Surrogate-model predictions

Crystal, Functional, Remark, Work per unit area to separate the interface into two free surfaces [J/m²]
fcc Pd(100) with a monoclinic Pt3Si(110) overlayer, ML-estimated r2SCAN+rVV10, -, 3.6
rhombohedral Ba3Nb2O8(01-12) with a tetragonal PrOI(001) overlayer, ML-estimated r2SCAN+rVV10, -, 0.3
hexagonal CuAlO2(10-10) with a L10 MnPt(001) overlayer, ML-estimated r2SCAN+rVV10, this method failed a lab check: work of separation, 1.9
rutile RuO2(101) with a hexagonal TaS2(0001) overlayer, ML-estimated r2SCAN+rVV10, -, 0.4